Predictions of a model fitted to DFT for known or invented materials:

GeS2 (C2/m), (101) surface by ML-r2SCAN+rVV10 → surface energy per unit area 0.16 J/m2
ZnInBiTe2O2 (R-3) by ML-r2SCAN+rVV10 → static k value 29.5
Ag3ZnF8 (Cm) by ML-r²SCAN → formation energy from the elements -1.55 eV/atom
a-ZrTaB (atomic ratio Zr:Ta:B = 78:11:11) by ML-r²SCAN (remark: a learned potential made the glass) → density 7.34 g/cc
VN on AlSb(110) by ML-r²SCAN → interfacial energy 0.59 J/m2
NaScS2 (R-3m, no. 166), (10-10)-oriented surface, from the bulk band edges by ML-HSE06 → ionisation energy 6.00 eV
Ag2MoO4 (110)/LaSeF (10-12) interface by ML-r2SCAN+rVV10 with HSE06 band edges → valence band offset Ev(film) − Ev(substrate) -0.91 eV
a-Zr20.7Ta6.1Si3.2Hf2.3O67.7 by ML-r2SCAN+rVV10 (remark: a learned potential made the glass) → E-modulus 123 GPa
amorphous Hf90Sc10 oxide by ML-r²SCAN (remark: a learned potential made the glass) → ε(0) 19.3
MgCN2 (01-12) contacted by Ni3Sn4 (001) by ML-r2SCAN+rVV10 with HSE06 band edges (remark: this method failed a lab check) → Ec − EF at the interface 2.53 eV
Rb2FeY3 (P63/mmc, no. 194) by ML-r²SCAN → estimated bandgap energy 0.00 eV
CsPrHgTe3 (Cmcm, no. 63), at a temperature of 300 K by ML-r2SCAN+rVV10 → lattice thermal conductivity κl in the absence of isotopic disorder 0.68 W/m-K